Surrogate-model predictions

| Crystal | Method | Remark | Work of separation W_sep [J/m2] |
|---|---|---|---|
| P6/mmm YbSi2(11-20) on F-43m InP(111)A | ML-predicted r²SCAN+rVV10 | this method failed a lab check: work of separation | 1.5 |
| Fd-3m ZrW2(110) on Pnma SrRuO3(100) | ML-predicted r²SCAN+rVV10 | - | 4.09 |